1. Ba₃Sn₂B₃O₉Br (space group C222₁, #20): ML-HSE06 estimated least direct gap with spin-orbit coupling 3.68 eV
2. Gd₃Rb₂K₄Br₁₅ (space group Pnma, #62): ML-r2SCAN Debye temperature of the mean phonon frequency 173 K
3. Si4AuC2S (space group P-6m2): ML-r2SCAN formation energy with spin-orbit coupling -0.18 eV/atom
4. Re₄SiGe₃O₁₆ (space group I4₁md, #109): ML-r²SCAN+U electron mass (along c) 4.4 m_e